monoclinic MgBe4TeSe4 (space group Cc), Rh substitutional on Te (Rh_Te); an ML model of the study of a defect (r2SCAN, against HSE06's band edges) (remark: further charges may be stable); energy of formation of the defect with the Fermi energy at the gap centre, in the growth limit that favours it 2.43 eV
tetragonal SrMg6Ta8Zn3 (space group P4/mmm); ML-r2SCAN+rVV10; E_f 0.00 eV per atom
YGa6/Si(100) Schottky junction, with Sr segregation; ML-r2SCAN with HSE06 band edges (remark: this method failed a lab check); n-type barrier height 0.21 eV
TaS2(0001) (P63/mmc) deposited on RbDyS2(0001) (R-3m); ML-r2SCAN+rVV10 with HSE06 band edges (remark: this method failed a lab check; 4f levels left out); n-type barrier height 2.93 eV
monoclinic TlCsNa2I4 (space group P2/m); ML-r2SCAN+rVV10; effective mass of holes 1.43 m_0
triclinic Ta7ZnZr8O16 (space group P-1); ML-r²SCAN; G 104 GPa
monoclinic In2PdGe (space group P21/m); ML-GGA-PBEsol; estimated band gap 0.00 eV
tetragonal SrTe2 (space group I4/mcm); ML-r2SCAN+rVV10; CBM effective mass 0.46 m_0
cubic Ta3Ag (space group Pm-3n), (310) facet; ML-r2SCAN+rVV10; surface formation energy 2.74 J/m2
hexagonal CsTl3 (space group P63/mmc), (0001) facet; ML-r2SCAN+rVV10; work function φ 2.54 eV
hexagonal V3MnC2 (space group P63/mmc); ML-r²SCAN; G 130 GPa
orthorhombic Sr2Sc2O5 (space group Immm), (010) facet; ML-r2SCAN+rVV10; E_vac − E_VBM 5.30 eV
cubic RhSi (space group Pm-3m), (110) facet; ML-RPBE; DFT-RPBE CO adsorption energy -0.72 eV
orthorhombic Nb3V9Mo4O26 (space group Fdd2); ML-r2SCAN+U; bulk modulus K 196 GPa
amorphous In37Zn31Ga22Sn10 oxide; ML-r2SCAN+rVV10 (remark: a learned potential made the glass); mass density ρm 6.19 g/cm3
orthorhombic Sr3V2O8 (space group Cmce), Sr vacancy hopping, ion charge: 2, path: the easiest; ML-r2SCAN on a learned potential's paths; migration barrier 1.27 eV
SnWB2 (space group I41md); ML-r²SCAN; bulk modulus K 159 GPa
hexagonal CuBe2BS4 (space group P-6m2), at T = 300 K; ML-r²SCAN; lattice thermal conductivity without isotope scattering 19.3 W m-1 K-1
tetragonal GeSe2 (space group I-42d), F substitutional on Se (F_Se); ML-DD-RSH-CAM (remark: further charges may be stable); charge-state transition level (0/+) referenced to the VBM 1.37 eV
rhombohedral MgIn2Si2As2 (space group R-3m); ML-HSE06+D3; estimated band gap 0.31 eV
SrAlSb (space group P-6m2); ML-r²SCAN; direction-averaged coefficient of linear thermal expansion (CLTE) at 300 K 14.2 ×10⁻⁶ K⁻¹
triclinic Sc10VNb9O40 (space group P-1); ML-r²SCAN (remark: without LO-TO splitting); top zone-centre optical mode 872 cm⁻¹
Y3BiO6 (space group P-1); ML-r2SCAN+rVV10; CBM effective mass 1.57 m_0
tetragonal Ra3Sn2SeSO5 (space group P-4m2); ML-HSE06; estimated band gap 1.42 eV
InCuZn (space group Imm2); ML-r²SCAN; bulk modulus K 86 GPa
BaW3Te3 (space group P63/m), (10-10) surface; ML-r2SCAN+rVV10; work function φ 2.68 eV
HfO2 covered by Tl3Lu; ML-r²SCAN (remark: a learned potential made the glass); work of separation W_sep without relaxation 1.68 J/m2
rhombohedral ScAlTeS2 (space group R-3c), (11-20) facet; ML-r²SCAN; E_vac − E_VBM 6.00 eV
La2O3(0001) (P-3m1)/MoTe2(0001) (P63/mmc) heterointerface; ML-r2SCAN+rVV10 with HSE06 band edges; hole barrier from La2O3 into MoTe2 -1.31 eV
monoclinic As3InSc2O12 (space group C2/c); ML-r²SCAN; effective mass of holes 4.8 m_0
rhombohedral Ag2TcBr6 (space group R-3), (11-26) facet; ML-r2SCAN+rVV10; surface formation energy 0.25 J/m2
tetragonal RaWO4 (space group I41/a); ML-r²SCAN; direction-averaged coefficient of linear thermal expansion (CLTE) at 300 K 11.3 ×10⁻⁶ K⁻¹